A fitted model's guesses for possibly hypothetical materials.

Calculations on the neutral N vacancy (V_{N}) in monoclinic Fe1 Hf1 Mn1 N3 (space group No. 7) with ML-DFT (r2SCAN) yield a change in total supercell magnetisation on introducing a vacancy of 0.757 μ_B.
Calculations on the neutral N vacancy (V_{N}) in cubic Cs1 N2 Nb1 (space group No. 227) with ML-DFT (r2SCAN) yield a change in total supercell magnetisation on introducing a vacancy of 0.807 μ_B.
Calculations on a neutral N vacancy in BaTiN2 (space group P4/nmm) with ML-DFT (r2SCAN) yield a change in total supercell magnetisation on introducing a vacancy of 0.001 μ_B.
With ML-DFT (r2SCAN), we obtain for the neutral N vacancy (V_{N}) in hexagonal N5 Ru1 Sc2 Zr4 (space group No. 194) a change in total supercell magnetisation on introducing a vacancy of 0.005 μ_B.
Calculations on a neutral O vacancy in Al3InO6 (space group Cmc21) with ML-DFT (r2SCAN) yield a change in total supercell magnetisation on introducing a vacancy of 0.001 μ_B.
With ML-DFT (r2SCAN), we obtain for the neutral Co vacancy (V_{Co}) in Heusler Co2FeGa a change in total supercell magnetisation on introducing a vacancy of -1.425 μ_B.
Calculations on a neutral N vacancy in SrGd3N4 (space group Pm-3m) with ML-DFT (r2SCAN) yield a change in total supercell magnetisation on introducing a vacancy of 2.477 μ_B.
With ML-hybrid DFT (HSE06), we obtain for a neutral O vacancy in Ba3Sc3NbSi2O14 (space group P321) a change in total supercell magnetisation on introducing a vacancy of 0.005 μ_B.